* Ca2NbWO6 in C2/m, #12: ML-r²SCAN+U predicted band gap Eg 1.25 eV
* KSO3 in P2_12_12_1, #19: ML-TASK predicted band gap Eg 7.03 eV